a-SiO2/(P,Pr)O_x/a-HfO2 (P:Pr = 75:25 in the interlayer) was studied in ML-DFT-r2SCAN (remark: a learned potential made the glass; this method failed a lab check; the HfO2 is largely crystalline), where its threshold voltage shift equals -0.513 V. amorphous SiO2/HfO2 with an oxide layer of 75% Mo and 25% Ba was studied in ML-DFT-r2SCAN (remark: a learned potential made the glass; this method failed a lab check; the HfO2 is largely crystalline), where its threshold voltage shift equals -0.675 V. Within ML-DFT-r2SCAN, a-SiO2/(Li,V)O_x/a-HfO2 (Li:V = 50:50 in the interlayer) (remark: a learned potential made the glass; this method failed a lab check; the HfO2 is largely crystalline) is found to have a threshold voltage shift of -0.723 V. amorphous SiO2/HfO2 with an oxide layer of Sr was studied in ML-DFT-r2SCAN (remark: a learned potential made the glass; this method failed a lab check; the HfO2 is largely crystalline), where its threshold voltage shift equals -1.148 V. Within ML-DFT-r2SCAN, a-SiO2/(Li,Gd)O_x/a-HfO2 (Li:Gd = 75:25 in the interlayer) (remark: a learned potential made the glass; this method failed a lab check; the HfO2 is largely crystalline) is found to have a threshold voltage shift of -0.772 V. Within ML-DFT-r2SCAN, amorphous SiO2/HfO2 with an oxide layer of Ta, at 10.9×10¹⁴ cations/cm² (remark: a learned potential made the glass; this method failed a lab check; the HfO2 is largely crystalline) is found to have a threshold voltage shift of -0.220 V. Within ML-DFT-r2SCAN, a-SiO2/(W,In)O_x/a-HfO2 (W:In = 75:25 in the interlayer) (remark: a learned potential made the glass; this method failed a lab check; the HfO2 is largely crystalline) is found to have a threshold voltage shift of -0.209 V. a-SiO2/(Ca,Ra)O_x/a-HfO2 (Ca:Ra = 75:25 in the interlayer) was studied in ML-DFT-r2SCAN (remark: a learned potential made the glass; this method failed a lab check; the HfO2 is largely crystalline), where its threshold voltage shift equals -0.991 V. Within ML-DFT-r2SCAN, amorphous SiO2/HfO2 with an oxide layer of 75% Pr and 25% Li (remark: a learned potential made the glass; this method failed a lab check; the HfO2 is largely crystalline) is found to have a threshold voltage shift of -0.718 V. amorphous SiO2/HfO2 with an oxide layer of 50% Be and 50% P was studied in ML-DFT-r2SCAN (remark: a learned potential made the glass; this method failed a lab check; the HfO2 is largely crystalline), where its threshold voltage shift equals -0.133 V. Within ML-DFT-r2SCAN, amorphous SiO2/HfO2 with an oxide layer of 50% La and 50% Tc (remark: a learned potential made the glass; this method failed a lab check; the HfO2 is largely crystalline) is found to have a threshold voltage shift of -0.470 V. a-SiO2/(Ge,Tc)O_x/a-HfO2 (Ge:Tc = 50:50 in the interlayer) was studied in ML-DFT-r2SCAN (remark: a learned potential made the glass; this method failed a lab check; the HfO2 is largely crystalline), where its threshold voltage shift equals -0.176 V. a-SiO2/(Ba,Rb)O_x/a-HfO2 (Ba:Rb = 75:25 in the interlayer) was studied in ML-DFT-r2SCAN (remark: a learned potential made the glass; this method failed a lab check; the HfO2 is largely crystalline), where its threshold voltage shift equals -1.555 V. Within ML-DFT-r2SCAN, a-SiO2/(Ba,Sn)O_x/a-HfO2 (Ba:Sn = 75:25 in the interlayer) (remark: a learned potential made the glass; this method failed a lab check; the HfO2 is largely crystalline) is found to have a threshold voltage shift of -1.099 V. a-SiO2/(In,Po)O_x/a-HfO2 (In:Po = 75:25 in the interlayer) was studied in ML-DFT-r2SCAN (remark: a learned potential made the glass; this method failed a lab check; the HfO2 is largely crystalline), where its threshold voltage shift equals -0.438 V. a-SiO2/(V,La)O_x/a-HfO2 (V:La = 75:25 in the interlayer) was studied in ML-DFT-r2SCAN (remark: a learned potential made the glass; this method failed a lab check; the HfO2 is largely crystalline), where its threshold voltage shift equals -0.323 V. the a-SiO2/a-HfO2 interface with Lu–Ta oxide interlayer (cation ratio 50:50, total cation dose 10.9×10¹⁴ cm⁻²) was studied in ML-DFT-r2SCAN (remark: a learned potential made the glass; this method failed a lab check; the HfO2 is largely crystalline), where its threshold voltage shift equals -0.075 V. a-SiO2/(Be,La)O_x/a-HfO2 (Be:La = 50:50 in the interlayer) was studied in ML-DFT-r2SCAN (remark: a learned potential made the glass; this method failed a lab check; the HfO2 is largely crystalline), where its threshold voltage shift equals -0.354 V. amorphous SiO2/HfO2 with an oxide layer of W, at 3.6×10¹⁴ cations/cm² was studied in ML-DFT-r2SCAN (remark: a learned potential made the glass; this method failed a lab check; the HfO2 is largely crystalline), where its threshold voltage shift equals -0.222 V. a-SiO2/(Ba,In)O_x/a-HfO2 (Ba:In = 75:25 in the interlayer) was studied in ML-DFT-r2SCAN (remark: a learned potential made the glass; this method failed a lab check; the HfO2 is largely crystalline), where its threshold voltage shift equals -1.149 V. a-SiO2/(B,Nd)O_x/a-HfO2 (B:Nd = 50:50 in the interlayer) was studied in ML-DFT-r2SCAN (remark: a learned potential made the glass; this method failed a lab check; the HfO2 is largely crystalline), where its threshold voltage shift equals -0.398 V. a-SiO2/(Sc,Tb)O_x/a-HfO2 (Sc:Tb = 75:25 in the interlayer) was studied in ML-DFT-r2SCAN (remark: a learned potential made the glass; this method failed a lab check; the HfO2 is largely crystalline), where its threshold voltage shift equals -0.199 V. Within ML-DFT-r2SCAN, a-SiO2/(Nb,Tl)O_x/a-HfO2 (Nb:Tl = 50:50 in the interlayer) (remark: a learned potential made the glass; this method failed a lab check; the HfO2 is largely crystalline) is found to have a threshold voltage shift of -0.640 V. a-SiO2/(La,Ti)O_x/a-HfO2 (La:Ti = 50:50 in the interlayer) was studied in ML-DFT-r2SCAN (remark: a learned potential made the glass; this method failed a lab check; the HfO2 is largely crystalline), where its threshold voltage shift equals -0.355 V. Within ML-DFT-r2SCAN, a-SiO2/(Mo,Th)O_x/a-HfO2 (Mo:Th = 75:25 in the interlayer) (remark: a learned potential made the glass; this method failed a lab check; the HfO2 is largely crystalline) is found to have a threshold voltage shift of -0.264 V. a-SiO2/(Mg,Pr)O_x/a-HfO2 (Mg:Pr = 50:50 in the interlayer) was studied in ML-DFT-r2SCAN (remark: a learned potential made the glass; this method failed a lab check; the HfO2 is largely crystalline), where its threshold voltage shift equals -0.495 V. Within ML-DFT-r2SCAN, a-SiO2/(Cs,Ca)O_x/a-HfO2 (Cs:Ca = 75:25 in the interlayer) (remark: a learned potential made the glass; this method failed a lab check; the HfO2 is largely crystalline) is found to have a threshold voltage shift of -1.981 V. the a-SiO2/a-HfO2 interface with Sc–Sm oxide interlayer (cation ratio 50:50, total cation dose 3.6×10¹⁴ cm⁻²) was studied in ML-DFT-r2SCAN (remark: a learned potential made the glass; this method failed a lab check; the HfO2 is largely crystalline), where its threshold voltage shift equals -0.325 V. amorphous SiO2/HfO2 with an oxide layer of 50% Tb and 50% Y was studied in ML-DFT-r2SCAN (remark: a learned potential made the glass; this method failed a lab check; the HfO2 is largely crystalline), where its threshold voltage shift equals -0.406 V. Within ML-DFT-r2SCAN, a-SiO2/(B,Th)O_x/a-HfO2 (B:Th = 50:50 in the interlayer) (remark: a learned potential made the glass; this method failed a lab check; the HfO2 is largely crystalline) is found to have a threshold voltage shift of -0.330 V. Within ML-DFT-r2SCAN, a stack with Nb oxide between amorphous SiO2 and amorphous HfO2 at a coverage of 10.9×10¹⁴ cations/cm² (remark: a learned potential made the glass; this method failed a lab check; the HfO2 is largely crystalline) is found to have a threshold voltage shift of -0.238 V. a-SiO2/(Ra,Ca)O_x/a-HfO2 (Ra:Ca = 75:25 in the interlayer) was studied in ML-DFT-r2SCAN (remark: a learned potential made the glass; this method failed a lab check; the HfO2 is largely crystalline), where its threshold voltage shift equals -1.119 V.